Calculated results with some random noise added

According to approximate r2SCAN, F on interstitial sites carrying total charge -1 in MgO (rock-salt) has a long-range migration barrier (in all three dimensions) of 0.66 eV.
According to approximate r2SCAN, Sc_Zn–V_Zn pair in the -1 charge state in ZnTe (F-43m) (zinc-blende) has a long-range migration barrier (in all three dimensions) of 1.5 eV.
According to approximate r2SCAN, the +2 state of the Be interstitial in garnet Y3Al5O12 has a rate-limiting migration barrier (in all three dimensions) of 0.96 eV.
According to approximate r2SCAN, Al substituting Si and migrating via a Si vacancy with charge 0 in Si (Fd-3m) (diamond-cubic, unpaired electrons: 1) has a migration energy (in all three dimensions) of 1.5 eV.
According to approximate r2SCAN, the +2 state of Zn interstitial in rutile GeO2 has a migration barrier (along [0 0 1]) of 0.26 eV.